These calculated values have been blurred a little, so none is exact.

In this work, the highest saddle-point energy for solute jumps for diffusion of the C(O)-V(O) complex in GeO2 (P4_2/mnm, rutile, neutral, unpaired electrons: 2) (remark: In HSE06 the form with 0 unpaired electrons is 0.08 eV lower, and its own barrier is 2.84 eV) at the approximate DFT-r2SCAN level is 2.4 eV.
The highest saddle-point energy for solute jumps that approximate DFT-HSE06 assigns to N migration by the vacancy mechanism in AlAs (F-43m, zinc-blende, on As's site, paired with a vacancy of As, charge -1) is about 2.71 eV.
With the approximate DFT-r2SCAN functional, the highest saddle-point energy for solute jumps for diffusion of the Zr(Ti)-V(Ti) complex in TiN works out to 4.69 eV.
According to approximate DFT-r2SCAN, the highest saddle-point energy for solute jumps for diffusion of the Ta(Rh)-V(Rh) complex in Rh equals 1.86 eV.
In the case of diffusion of the Ni(Mg)-V(Mg) complex in MgO (-2 charge state, unpaired electrons: 2), the highest saddle-point energy for solute jumps from approximate DFT-r2SCAN is about 1.81 eV.
The entry for Al migration by the vacancy mechanism in SiC (F-43m, 3C, on Si's site, paired with a vacancy of Si, charge -1) (remark: The program warned of excitonic_instability at the lowest form or on the highest hop, so an electronic state may not be the lowest; At the highest saddle the closed shell isn't the lowest electronic state; If the spin changes on the way, to 2 unpaired electrons, the barrier in r2SCAN could be as low as 4.79 eV; If the spin changes on the way, to 2 unpaired electrons, the barrier in HSE06 could be as low as 5.42 eV) records the approximate DFT-HSE06 highest saddle-point energy for solute jumps as 4.77 eV.
Approximate DFT-r2SCAN highest saddle-point energy for solute jumps for diffusion of the Cl(O)-V(O) complex in Y2O3 (Ia-3, bixbyite, +1 charge state) (remark: At the highest saddle the closed shell isn't the lowest electronic state; If the spin changes on the way, to 2 unpaired electrons, the barrier in r2SCAN could be as low as 2.29 eV): 2.14 eV.
With approximate DFT-r2SCAN, the highest saddle-point energy for solute jumps for diffusion of the Pt(Au)-V(Au) complex in Au is 1.13 eV.
Going by approximate DFT-HSE06, the highest saddle-point energy for solute jumps for diffusion of the Li(Mg)-V(Mg) complex in MgO (-3 charge state) (remark: The guest and the vacancy have formal charges of one sign, so they may repel, and be kept together only by the definition) should be about 0.98 eV.
Checked the approximate DFT-r2SCAN highest saddle-point energy for solute jumps for Cr migration by the vacancy mechanism in Ir (Fm-3m, fcc, on Ir's site, paired with a vacancy of Ir) and got about 1.37 eV.
Applied to diffusion of the S(Se)-V(Se) complex in ZnSe (+2 charge state), approximate DFT-HSE06 gives the highest saddle-point energy for solute jumps as about 1.47 eV.
When diffusion of the Cr(Mo)-V(Mo) complex in Mo is treated with approximate DFT-r2SCAN, the highest saddle-point energy for solute jumps is about 1.18 eV.
Approximate DFT-r2SCAN highest saddle-point energy for solute jumps for diffusion of the S(O)-V(O) complex in SnO2 (P4_2/mnm, rutile, +2 charge state): 2.3 eV.
The approximate DFT-r2SCAN result for the highest saddle-point energy for solute jumps of diffusion of the C(N)-V(N) complex in Si3N4 (P6_3/m, β-phase, neutral) (remark: In r2SCAN a form with the empty site further from the guest, or the host further rearranged, lies up to 0.4 eV below the lowest compact form; The program warned of excitonic_instability at the lowest form or on the highest hop, so an electronic state may not be the lowest; At the highest saddle the closed shell isn't the lowest electronic state) is 5.5 eV.
We consider diffusion of the Ni(Ti)-V(Ti) complex in TiSi2 (Fddd, C54), for which the approximate DFT-r2SCAN highest saddle-point energy for solute jumps is 3.41 eV.
Checked the approximate DFT-r2SCAN highest saddle-point energy for solute jumps for diffusion of the S(C)-V(C) complex in C (Fd-3m, diamond-cubic, neutral) (remark: The program warned of excitonic_instability at the lowest form or on the highest hop, so an electronic state may not be the lowest) and got about 8.1 eV.
